amorphous Si77Al23 oxynitride with 57% N by ML-r2SCAN with HSE06's shift (remark: a learned potential made the glass; this method failed a lab check) → estimated Tauc optical gap 5.08 eV
amorphous hafnium zirconium oxide (Hf₀.₉₇Zr₀.₀₃O₂) by ML-r2SCAN with HSE06's shift (remark: a learned potential made the glass; this method failed a lab check) → estimated Tauc optical gap 5.43 eV
amorphous Ta₀.₄₂Hf₀.₃₁K₀.₁₈Ge₀.₀₉O₁.₉₄ by ML-r2SCAN with HSE06's shift (remark: a learned potential made the glass; this method failed a lab check) → estimated Tauc optical gap 4.95 eV
amorphous Sn₀.₃₇In₀.₃Zn₀.₂₇W₀.₀₆O₁.₆₄ by ML-r2SCAN with HSE06's shift (remark: a learned potential made the glass; this method failed a lab check) → estimated Tauc optical gap 2.57 eV